* Np(H2S6)2 (space group I4_1/a), (001) facet, from the bulk band edges: ML-r²SCAN ionization energy 5.92 eV